Estimates from a network trained on simulations for known or invented materials (not simulated directly).

1. amorphous GeTeS (atomic ratio Ge:Te:S = 36:37:27): ML-r2SCAN meta-GGA (remark: a learned potential made the glass) static dielectric constant 16.8
2. Zn4P6N12Se in Pca21: ML-r2SCAN meta-GGA static relative permittivity 8.5
3. hexagonal V14As7Pd7W in P-62m: ML-r2SCAN meta-GGA (remark: without LO-TO splitting) highest optical phonon frequency at Γ 307 cm-1
4. tetragonal HoTa15Nb3Fe3 in P-4m2: ML-r2SCAN meta-GGA ρ(300 K) 85 micro-ohm cm